Machine-learning estimates, not calculations

## B1 MgO, nearest-neighbor pair of a V_Mg vacancy and Te substituting for O
surrogate HSE06 results
remark: shallow levels aren't counted
-1/-2 ionization level above the VBM: 2.98 eV

## HfZrO4 in Pc, Li_Hf substitution next to Na at a Zr site, an ordered alloy
ML-estimated HSE06 results
remark: shallow levels aren't counted
thermodynamic charge transition level (-2/-4) from the valence band: 1.97 eV

## hexagonal La2O3 in P-3m1, C_O-F_O complex
estimated HSE06 results
remark: shallow levels aren't counted
+1/0 ionization level above the VBM: 2.98 eV

## 4H-SiC, substitutional F on the Si sublattice paired with substitutional P on the C sublattice
ML-predicted HSE06 results
remark: shallow levels aren't counted
transition level above valence band (+1/0): 1.56 eV

## α-quartz SiO2, F-on-O substitution as a nearest neighbour of As on the O sublattice
ML-estimated HSE06 results
remark: shallow levels aren't counted
transition level above valence band (+1/0): 2.19 eV

## zinc-blende SiGe in F-43m, Ni_i interstitial beside substitutional Pt on the Si sublattice, an ordered alloy
surrogate HSE06 results
remark: shallow levels aren't counted
transition level above valence band (0/-1): 0.54 eV

## β-Si3N4, O on N's site next to S on N's site
ML-estimated HSE06 results
remark: shallow levels aren't counted
location of ε(+2/0) above the valence band edge: 3.06 eV

## wurtzite AlN, vacancy left by a missing N atom paired with N occupying one Al site at nearest-neighbour distance
surrogate HSE06 results
remark: shallow levels aren't counted
E(+1/0) − E_VBM: 2.44 eV

## 3C-GaP, complex of silicon on the gallium site and an interstitial vanadium atom
surrogate HSE06 hybrid DFT results
remark: shallow levels aren't counted
(+/2+) double donor level above the valence band: 1.19 eV

## zinc-blende GaAs in F-43m, Al replacing Ga complexed with an interstitial vanadium atom
ML-estimated HSE06 results
remark: shallow levels aren't counted
(+/0) thermodynamic transition level above the valence band edge: 1.15 eV

## cubic BAs in F-43m, complex of magnesium on the boron site and a Sr_B substitution
surrogate HSE06 results
remark: shallow levels aren't counted
transition level above valence band (0/-1): 0.95 eV

## zircon-type HfSiO4, nearest-neighbor pair of sodium in place of one hafnium atom and lanthanum in place of one silicon atom
surrogate HSE06 results
remark: shallow levels aren't counted
location of ε(+1/0) above the valence band edge: 0.79 eV